Approximate values from a learned model for possibly hypothetical materials

1. Mg3Al6PdPt2 (#14): ML-r2SCAN intrinsic resistivity at 300 K 16 uOhm cm